Approximate values: calculated results with some random noise added.

In this work, the conduction band lineup (ZnO measured from WSe$_{2}$) for the hexagonal ZnO(0001)A/hexagonal WSe$_{2}$(0001) heterojunction at the approximate r²SCAN+rVV10 with HSE06 band edges level is 0.86 eV.
For Si$_{La}$-Si$_{La}$ in A-lanthanum oxide, the E$_{b}$ (neutral defects, positive means attraction) expected from approximate HSE is about 1.13 eV.
Turning to PbHfO$_{3}$/Sr$_{0.5}$Ba$_{0.5}$HfO$_{3}$, pseudomorphic on Ba$_{0.5}$Sr$_{0.5}$HfO$_{3}$(001) (remark: this method failed a lab check: barrier for electrons), the approximate dielectric-dependent hybrid with spin–orbit coupling conduction band lineup (Ba$_{0.5}$Sr$_{0.5}$HfO$_{3}$ measured from PbHfO$_{3}$) amounts to about 1.8 eV.
The approximate HSE number for the E$_{b}$ (Fermi energy at the conduction band edge, positive means attraction) of Ga on In's site next to interstitial H in bixbyite In2O3 (Ia-3) is about 0.16 eV.
The impurity segregation energy (interface minus bulk InP) for cadmium sitting on gallium or indium sites where the In$_{0.5}$Ga$_{0.5}$As layer meets the underlying InP(001) (0.72×10¹⁴ per cm²), according to approximate r²SCAN, is about -0.17 eV.
